Predictions of a model fitted to DFT for real and hypothetical materials (not calculations):

With ML-r2SCAN meta-GGA, we obtain for Ti₄Cu₈Al₃Sn (Pm3̄m, cubic) a formation energy per atom of -0.29 eV atom⁻¹. Calculations on Sc₁₂MnIr₁₀Au (P3̄m1, trigonal) with ML-r2SCAN meta-GGA yield a formation energy per atom of -1.00 eV atom⁻¹. Calculations on GeTeSe₄ (Im3̄m, cubic) with ML-r2SCAN+rVV10 yield a formation energy per atom of 0.02 eV atom⁻¹. With ML-r2SCAN+rVV10, we obtain for TlAl3Te3 (Pnnm) a formation energy per atom of -0.41 eV atom⁻¹. Calculations on Ca₃CuGa₃ (C2/m, monoclinic) with ML-r2SCAN meta-GGA yield a formation energy per atom of -0.45 eV atom⁻¹. Calculations on TiTl₃CuTeAs₃O₁₁ (Cmcm, orthorhombic) with ML-r2SCAN+rVV10 yield a formation energy per atom of -1.44 eV atom⁻¹. Calculations on Co₆Tl (C2/m, monoclinic) with ML-r2SCAN meta-GGA yield a formation energy per atom of 0.17 eV atom⁻¹. With ML-r2SCAN meta-GGA, we obtain for Y₈Ta₅VGa₇C₇ (C2/c, monoclinic) a formation energy per atom of -0.66 eV atom⁻¹. With ML-r2SCAN meta-GGA, we obtain for SrLa₅Ni₂N₆ (P4/nmm, tetragonal) a formation energy per atom of -1.23 eV atom⁻¹. Calculations on CoVI₆ (C2/m, monoclinic) with ML-r2SCAN+U+rVV10 yield a formation energy per atom of -0.39 eV atom⁻¹. With ML-r2SCAN meta-GGA, we obtain for Al₄V₄CuSn₄Rh₄ (P3̄m1, trigonal) a formation energy per atom of -0.47 eV atom⁻¹. With ML-r2SCAN meta-GGA, we obtain for LuHgIn (P6₃mc, hexagonal) a formation energy per atom of -0.48 eV atom⁻¹. With ML-r2SCAN meta-GGA, we obtain for LaCe₃Nd₂Ga₂N₇ (P2/c, monoclinic) a formation energy per atom of -1.41 eV atom⁻¹. Calculations on Y₄Pd₃ (R3̄m, rhombohedral) with ML-DFT (PBEsol) yield a formation energy per atom of -0.71 eV atom⁻¹. With ML-r2SCAN meta-GGA, we obtain for OsMn2In (P4/mmm) a formation energy per atom of -0.03 eV atom⁻¹. Calculations on FeAl2F9 (P-3m1) with ML-r2SCAN+U yield a formation energy per atom of -3.43 eV atom⁻¹.